Machine-learning estimates, not calculations

According to surrogate DFT-HSE06, a Ga substitutional on Hf neighboring a Te substitutional on O (Ga_Hf–Te_O) in monoclinic HfZrO₄ [Pc, no. 7] (ordered alloy) (remark: shallow levels aren't counted) has a charge-state transition level (3+/+) under the CBM of 3.89 eV.